Please note that all values here are machine-learned estimates of the indicated method's results, not actual calculations or measurements. Some random noise has been added.

With the ML-predicted HSE06 functional, the complex binding energy (sum of the two neutral formation energies minus that of the neutral pair) for a vacancy left by a missing Se atom and Ru on the Zn sublattice in adjacent positions in the zinc-blende ZnSe lattice works out to 1.06 eV.
The ML-predicted HSE06 number for the pair binding energy (neutral charge states, negative if unbound) of Cl occupying one O site paired with interstitial Au at nearest-neighbour distance in β-Ga2O3 is 0.77 eV.
Question: For one H atom in place of a host P atom immediately neighbouring substitutional Ta on the In site in InP, what is the binding energy (drop in energy from two distant neutral defects to one neutral pair) in ML-predicted HSE06? Answer: 1.4 eV.
The predicted pair binding strength (energy by which the neutral pair lies below its separate neutral constituents) for the nearest-neighbour configuration of one W atom in an interstitial position and a single F atom replacing O in Cu2O, using ML-predicted HSE06, is about 2.19 eV.
What does ML-predicted HSE06 give for the neutral binding energy (referenced to the two isolated neutral defects, positive if pairing is favoured) of a complex of the Br-on-As substitution and interstitial Ag at nearest-neighbour separation in GaAs? about 0.2 eV.
Density functional theory with ML-predicted HSE06 puts the neutral-state binding energy for the 1NN complex of an extra O atom between lattice sites with P substituting for As in AlAs (F-43m) at 0.73 eV.
The defect-defect binding energy that ML-predicted HSE06 assigns to the Mg_Mo substitutional defect directly beside Fe at a site normally held by Mo in monolayer MoS2 (remark: all defects neutral) is about 1.3 eV.
According to ML-predicted HSE06, the neutral binding energy (referenced to the two isolated neutral defects, positive if pairing is favoured) for the Ta interstitial directly beside Y on the La sublattice in LaAlO3 equals 2.2 eV.
Method: ML-predicted HSE06; property: defect-pair binding energy (all species neutral, positive for attraction); structure: the 1NN complex of the F_i defect with Sb occupying one P site in GaP (F-43m); value: 0.7 eV.
In the case of substitutional H on the O site and a single H atom replacing O side by side in ZrSiO4, the defect binding energy (pair and separate parts all uncharged, positive means bound) from ML-predicted HSE06 is about -0.5 eV.
